Calculated results with some random noise added

[approximate HSE06] monoclinic HfO2, complex of a S atom occupying an O site and Si on the Hf site (remark: a level of S_O–Si_Hf may be missing): binding energy (positive if they attract) (between neutral defects) = 2.21 eV
[approximate HSE06] α-Al2O3, nearest-neighbour pair of a single O vacancy and one La atom in place of a host Al atom: association energy for La_Al(0) + v_O(-2) → La_Al–v_O(-2) = 2.25 eV
[approximate HSE06] diamond cubic Si (Fd-3m), Ga on Si's site next to interstitial F: binding energy in the neutral charge state = 1.44 eV